Estimates for ideal, clean interfaces

Q: What does ML-r²SCAN+rVV10 give for Mo(100)/BaSnF6(11-20) (remark: this method failed a lab check: work of separation)?
A: The work per unit area to separate the interface into two free surfaces is 1.23 J/m².

Q: What does ML-r²SCAN+rVV10 give for HoMg(110)/GaSb(110) (remark: this method failed a lab check: work of separation)?
A: The work per unit area to separate the interface into two free surfaces is 1.87 J/m².

Task: estimate the ML-r²SCAN+rVV10 result for the lithium niobate-structured LiNbO3(11−20)–NiAl(110) interface (remark: this method failed a lab check: a work of adhesion's change between two substrates).
Answer: reversible work per unit area to separate the interface into two free surfaces 0.89 J/m²

Q: What does ML-r²SCAN+rVV10 give for I4/mcm Zr2Ni(101) on Pmc21 AlGaN2(010) [wurtzite (10-10)] (remark: this method failed a lab check: work of separation)?
A: The work per unit area to separate the interface into two free surfaces is 3.27 J/m².